Estimates, from a fitted model

For each compound: ML-estimated band gap [eV]; ML-estimated electronic dielectric constant; ML-estimated melting point [K]
Ca3SbB0.98Al0.02O3 is 2.8 5.00 1800
AgNbS2O7 is 3.0 3.93 890
Bi2LaBrO4 is 2.2 5.6 1400
VNb6Sb3S25 is 1.3 7.8 960
CuS4TlY2 is 1.9 6.7 1500
GaCsH8N4 is 4.0 2.78 660
FSSr is 2.8 3.35 1300
YbAg0.8Li0.2O2 is 3.3 4.47 1900
Hg2AgS4Bi is 1.4 9.7 920
CuGeSeTe is 0.8 12.6 860
Pr3Nb0.15Ta0.85O7 is 3.9 4.45 2400
Cd3HfLi3MgN5 is 1.9 6.2 1500
Cs2Ti0.2Sn0.8I6 is 1.1 4.89 720
LiNb0.2Ta0.8O3 is 4.2 4.66 1700
Ce0.89Hf0.11O2 is 3.1 5.5 2700
Tl0.75Sn0.25Se2In0.9 is 1.6 8.4 920
RbAsSe6 is 1.8 6.4 650
Hg0.8H12C9N0.2Cl is 2.7 3.09 410
TlNa5Ge2S7 is 2.8 4.33 900
Tl2S4GeZn is 2.4 6.6 970
TlH9N3Cl3 is 4.3 2.86 420
ScAuSn0.7Pb0.3 is 0.22 18.9 1500
Zr0.06Ti0.94S3 is 1.1 9.5 1300
CsPb2Cl0.86I4.14 is 2.8 5.2 720